Properties predicted by machine learning for materials that may not exist.

[ML-DFT-r2SCAN] KAlO2(0 1 0) surface (Pna21): specific surface energy = 1.19 J m⁻²
[ML-DFT-r2SCAN] a-SiO2/(Mo,Zr)O_x/a-HfO2 (Mo:Zr = 50:50 in the interlayer) (remark: a learned potential made the glass; this method failed a lab check; the HfO2 is largely crystalline): shift in threshold voltage = -0.177 V
[ML-r2SCAN+rVV10] B-ended HfB2(0001) with a Nb(110) overlayer (remark: this method failed a lab check): work of separation W_sep = 6.45 J m⁻²
[ML-r2SCAN+rVV10] 2L-Ta2AgS4 (remark: this method failed a lab check): ideal work of separation = 0.404 J m⁻²
[ML-r2SCAN+rVV10] Sr-ended SrHfO3(101) with an Al(111) overlayer (remark: this method failed a lab check): work of separation W_sep = 1.09 J m⁻²
[ML-r2SCAN+rVV10] MoC(10−11) with a TiAl(101) overlayer (remark: this method failed a lab check): work of separation W_sep = 3.90 J m⁻²
[ML-r2SCAN+rVV10] Al2As3Au5Se10 (P21/c): CBM effective mass = 0.52 m₀
[ML-r2SCAN+rVV10] amorphous Te-P-Sc (21 at.% P and 11 at.% Sc, balance Te) (remark: a learned potential made the glass): modulus of elasticity = 22.6 GPa
[ML-DFT-r2SCAN] fcc Zn, Ca in dilute solid solution: solution enthalpy referenced to the pure solute element = -0.03 eV
[ML-r2SCAN+U] InO2 (R-3m): optical permittivity ε_opt = 4.19
[an ML model of a dielectric-dependent hybrid + spin-orbit coupling] β-Al1.25In0.5Ga0.25O3/β-(InxGa1−x)2O3 (x = 0.125) heterostructure on β-Al1.5In0.25Ga0.25O3(001) (remark: this method failed a lab check): valence band step from the second layer to the first layer = -0.11 eV
[ML-DFT-HSE06] TlYMgCl6 (Pna21): estimated energy gap = 5.45 eV
[ML-r2SCAN+rVV10 with HSE06 band edges] LiTaO3(11-20) [R3c] on a TiS2(0001) [P-3m1] substrate: valence band step from the substrate to the film = -2.33 eV
[ML-r2SCAN+rVV10] TiN(100) [Fm-3m]/BaSnO3(100) [Pm-3m], lattice match 3 (remark: this method failed a lab check): work of separation W_sep = 2.58 J m⁻²
[ML-r2SCAN+rVV10 with HSE06 band edges] I-42d MgGeAs2(110) on P63mc CdSe(10-10): valence band step from the substrate to the film = 0.74 eV
[ML-DFT-r2SCAN] ScNiAs (P63/mmc): formation energy = -1.04 eV/atom
[ML-DFT-HSE06] As2O5 (P41212), N on O's site (remark: further charges may be stable): (-/0) defect level above the top of the valence band = 2.30 eV
[ML-DFT-r2SCAN] amorphous HfSiO4/Y3Ta interface (remark: a learned potential made the glass; this method failed a lab check): WF_eff = 3.70 eV
[ML-DFT-HSE06] Ca5MnO6 (C2/m), (10-1) surface, from the bulk band edges: IP = 4.11 eV
[ML-rev-vdW-DF2] MgTi4S8 (R-3m): estimated energy gap = 0.00 eV
[ML-r2SCAN+rVV10] amorphous Ge34Se40Te26 (remark: a learned potential made the glass): formation energy = -0.09 eV/atom
[ML-r2SCAN, quasi-harmonic to first order] BaInGe (P3m1): α_V/3 at 300 K (r2SCAN) = 16.8 ×10⁻⁶ K⁻¹
[ML-r2SCAN0] Ba6Ca2Si3GeO16 (I4/mmm): total (electronic + ionic) dielectric constant = 14.1
[ML-r2SCAN with HSE06 band edges] LaZn4/α-Ga2O3(11-20) Schottky junction (remark: this method failed a lab check): n-type Schottky barrier height = 0.37 eV